compound; symmetry; theory; Frohlich constant for electrons
HfTi₈Zn₁₆Sn₇O₄₈; P1; ML-r2SCAN meta-GGA; 2.4
Na₂AlPtF₇; Immm; ML-r2SCAN meta-GGA; 9